A fitted model's guesses for known or invented materials (not first-principles results).

crystal & symmetry & case & method & remark & result \\
\hline
CoFeO4 & I-4 & (100) surface & ML-r2SCAN+U & - & ionization energy 7.8 eV \\
Al2Se2ICl & Cm & (130) surface & ML-r2SCAN & - & ionization energy 6.4 eV \\
amorphous Si79Ta12K9 oxide & - & - & ML-r2SCAN & a learned potential made the glass & ε(0) 5.3 \\
Ga19Te45Se36 glass & - & - & ML-r2SCAN with HSE06's shift & a learned potential made the glass; this method failed a lab check & predicted Tauc gap energy ET 0.8 eV \\
calcium monofluorophosphate & P2_1/c & (010) surface, from the bulk band edges & ML-HSE06 & - & ionization energy 8.7 eV \\
PrO(NO3) & P-62c & - & ML-r2SCAN & - & effective mass (holes) 2.6 mₑ \\
PbMnO3 & P42/mmc & - & ML-r2SCAN+U & - & predicted Eg 0.2 eV \\
MgS0.625Se0.375/ZnTe heterojunction grown on CdSe0.75Te0.25(110) & - & - & ML-HSE06 + spin-orbit coupling & this method failed a lab check & valence band offset of MgS0.625Se0.375 with respect to ZnTe -1.7 eV \\
Ag2CdO4 & I41/a & - & ML-r2SCAN & without LO-TO splitting & highest-frequency Γ mode without LO–TO splitting 616 cm^-1 \\
Mo(Y) alloy at 800 K & - & - & ML-r2SCAN & - & segregation free energy at grain boundaries (ΔF_seg) -1.4 eV \\
Ca3NbO5 & P1 & - & ML-r2SCAN & - & effective mass of electrons 3 mₑ \\
Y3Al/a-Al2O3 gate stack & - & - & ML-r2SCAN & a learned potential made the glass & unrelaxed W_sep 3.6 J/m² \\
Pd on 3C-SiC(001) & - & - & ML-r2SCAN with HSE06 band edges & this method failed a lab check & ΦBn 0.7 eV \\
Sb11Sn3Se86 glass & - & - & ML-r2SCAN with HSE06's shift & a learned potential made the glass; this method failed a lab check & predicted Tauc gap energy ET 1.3 eV \\
NiGeO3 & R-3c & - & ML-r2SCAN & - & ε∞ (r2SCAN) 4.5 \\
In0.375Ga0.625As/In0.625Al0.375As0.875P0.125 heterojunction grown on InP(110) & - & - & ML-HSE06 + spin-orbit coupling & this method failed a lab check & conduction band offset of In0.625Al0.375As0.875P0.125 with respect to In0.375Ga0.625As 0.5 eV \\